Learned estimates of DFT results for known or invented materials:

We ran ML-r²SCAN on Ba2NdRuO6(001) surface [#12] (from the bulk band edges) (remark: 4f levels left out) and found that its ionization potential is 2.5 eV.
When CaAgCuCl4(010) surface [#14] (from the bulk band edges) is calculated with ML-HSE, the ionization potential is 6.6 eV.
We ran ML-r²SCAN on AgCuIn2S4(0001) surface [#160] (from the bulk band edges) and found that its ionization potential is 4.4 eV.
We ran ML-HSE on Mg5CdSe6(011) surface [#66] (from the bulk band edges) and found that its ionization potential is 5.7 eV.
When Ag2CdGeSe2S2(101) surface [#5] (from the bulk band edges) is calculated with ML-HSE, the ionization potential is 6.2 eV.
We ran ML-r2SCAN+rVV10 on MnAs2S4(10-2) surface [#12] (from the bulk band edges) and found that its ionization potential is 5.0 eV.
We ran ML-HSE on the (111) surface of Sc2GeBi6S15 [Cm] (from the bulk band edges) and found that its ionization potential is 5.7 eV.
When C7H3NaN2O6(001) surface [#14] (from the bulk band edges) is calculated with ML-HSE, the ionization potential is 7.3 eV.